Output of a DFT surrogate for known or invented materials:

Compound, Symmetry, Functional, Hydrostatic bulk modulus [GPa]
CoScZrO5, C2221, ML-r2SCAN+U, 184
orthorhombic AgTe2, Cmc21, ML-r2SCAN+rVV10, 40